Formula & Space group & Case & Method & Remark & Result \\
\hline
orthorhombic MnMg$_{2}$Te$_{3}$ & Cmc2$_{1}$ & substitutional sodium impurity at the magnesium site & ML-r2SCAN+rVV10, against HSE06's band edges & - & deepest defect energy level (above the VBM or below the CBM, whichever is closer) 0.57 eV \\
orthorhombic MnBa$_{2}$As$_{2}$ & Pmc2$_{1}$ & - & ML-DFT-r2SCAN & - & C$_{11}$ 72 GPa \\
orthorhombic Pt$_{2}$Nb$_{3}$Ta$_{3}$N$_{4}$ & Pnma & - & ML-DFT-r2SCAN & - & interband imaginary permittivity ε″ at 1 eV 47.5 \\
orthorhombic RhY$_{4}$C$_{2}$ & Cmcm & - & ML-DFT-r2SCAN & - & CIE 1976 lightness 74.1 \\
hexagonal AlPtNi$_{2}$ & P6/mmm & - & ML-DFT-r2SCAN & - & g(E$_{F}$) 0.564 per eV per atom \\
tetragonal MoV$_{5}$Ge$_{4}$ & P4/mmm & - & ML-DFT-r2SCAN & - & 400–700 nm absorption cross section per volume of a sphere in water in the small-particle limit 11.8 μm²/μm³ \\
orthorhombic GaAlCu & Pnma & - & ML-DFT-r2SCAN & - & interband imaginary permittivity ε″ at 0.5 eV 70 \\
RbLaTeS & R-3m & - & ML-r2SCAN+rVV10 shifted to the HSE06 gap & - & static refractive index n(0) 2.27 \\
tetragonal AlRu$_{5}$Hf$_{2}$Si$_{2}$ & P4/mbm & - & ML-DFT-r2SCAN & - & smallest intraband plasma frequency 1.78 eV \\
orthorhombic Cs$_{2}$TiO$_{8}$Sb$_{2}$ & P2$_{1}$2$_{1}$2$_{1}$ & - & ML-DFT-r2SCAN & - & electron density-of-states effective mass 0.67 m_e \\
Ac(OH)S & P3m1 & - & ML-DFT-r2SCAN & - & electron m* (∥ c) 0.62 m_e \\
orthorhombic ScLaSe$_{3}$ & Pnma & - & ML-DFT-r2SCAN & - & gravimetric heat capacity at constant volume (298 K) 0.284 J/(g K) \\
Cs2BaMgBr6 & Pmmm & - & ML-r2SCAN+rVV10 & - & C$_{13}$ 15 GPa \\
Rb2Ba11TiSi4O22 & P4bm & - & ML-DFT-r2SCAN & - & m$_{dh}$* 8.1 m_e \\
rhombohedral GaAgCu$_{2}$Sc$_{4}$ & R-3m & - & ML-DFT-r2SCAN & - & V/N 18.3 Å³ per atom \\
Na5ScCl8 & Cmmm & - & ML-r2SCAN+U+rVV10 & - & electron m* (∥ c) 13.9 m_e \\
tetragonal MgSc$_{8}$TiB$_{8}$Mo$_{3}$ & P4/mmm & - & ML-DFT-r2SCAN & - & RMS Fermi velocity 2.66 ×10⁵ m/s \\
orthorhombic Ga$_{2}$Pt$_{7}$Ba$_{3}$ & F222 & - & ML-DFT-r2SCAN & - & lowest bare plasma energy over all polarisations 2.11 eV \\
cubic Rh$_{2}$Pu & Fd-3m & - & ML-DFT-r2SCAN & - & total magnetic moment per atom 1.677 μ_B/atom \\
tetragonal YPS$_{4}$ & I4$_{1}$/acd & absolute temperature 300 K & ML-r2SCAN+rVV10 & - & lattice thermal diffusivity (D$_{lat}$) 0.98 mm²/s \\
orthorhombic ScBeCsTe$_{3}$ & Cmcm & - & ML-r2SCAN+rVV10 shifted to the HSE06 gap & - & ideal solar cell efficiency for a 0.5 μm thick absorber with direct absorption only 25.1 % \\
rhombohedral MgSe & R3m & - & ML-DFT-r2SCAN & - & gap to the next-higher conduction band 1.44 eV \\
Co(0001) on a TaB(101) substrate & - & - & ML-r2SCAN+rVV10 & this method failed a lab check & work of adhesion (capped at twice the metal surface energy) 4.36 J m⁻² \\
SrSmCoO4 & I4mm, No. 107 & - & ML-DFT-r2SCAN & - & C$_{13}$ 99 GPa \\